Formula; Space group; Case; Method; Remark; Result
monolayer MoSSe (Se side down) on Pb(100); -; -; ML-r2SCAN+rVV10 with HSE06 band edges; this method failed a lab check; electron barrier 0.6 eV
BiScO3/SrHf0.25Sn0.75O3 heterostructure on a (001) KTa0.75Nb0.25O3 substrate; -; -; an ML model of a dielectric-dependent hybrid with spin–orbit coupling; this method failed a lab check; electron barrier from the first layer into the second 0.5 eV
Rb2NaVSe4; Fddd; Na monovacancy; ML-HSE06; further charges may be stable; transition level above valence band (0/-1) 0.5 eV
Cs6HgGeSb4(101) slab; P2_1/m; -; ML-r2SCAN; -; ionization energy 2.4 eV
melt-quenched amorphous Ge-Te (42 at.% Te, balance Ge); -; -; ML-r2SCAN+rVV10; a learned potential made the glass; Young's modulus 36 GPa
Ca2ZrTiSi2O10; P-1; -; ML-r2SCAN; -; formation energy -3.4 eV/atom
serrabrancaite (MnPO4·H2O); -; -; ML-r2SCAN+U; -; mean electron effective mass 5 m_e
NdYTeO7(201) slab; C2/c; -; ML-r2SCAN; -; surface energy 0.9 J/m2
InAs/In0.4375Al0.5625As0.5Sb0.5 heterostructure on a (110) InP substrate; -; -; ML-HSE06 with spin–orbit coupling; this method failed a lab check; hole barrier from the first layer into the second -0.2 eV
Y(0001)/1L PtS2 junction; -; -; ML-r2SCAN+rVV10 with HSE06 band edges; this method failed a lab check; electron barrier 1.6 eV
GaSb0.5625As0.4375/In0.1875Ga0.8125As0.25P0.75 heterostructure on a (110) AlSb substrate; -; -; ML-HSE06 with spin–orbit coupling; this method failed a lab check; electron barrier from the first layer into the second -0.2 eV
Au10Al2Bi; Fmmm; -; ML-r2SCAN; -; plasma frequency 5.1 eV
amorphous B48N44H8 at 2.506 g/cm³; -; -; ML-r2SCAN+rVV10; a learned potential made the glass; Young's modulus 271 GPa
Hf4ON3; Pm-3m; -; ML-r2SCAN; -; phonon-limited resistivity at 300 K 22 μΩ cm
interface between ZrSi and SiGe(100); -; -; ML-r2SCAN with HSE06 band edges; this method failed a lab check; electron barrier 0.6 eV
CuScHf3Ge4Se12; R3m; -; ML-HSE06; -; electronic permittivity 11